# Estimates from a network trained on simulations for real and hypothetical materials

Compound & Symmetry & Functional & Absorption cross section per particle volume (C$_{abs}$/V) for a small sphere immersed in water, 700 to 1350 nm [μm²/μm³] \\
\hline
ZrNiAuGa & P6$_3$mc, #186 & ML-r2SCAN & 6.22 \\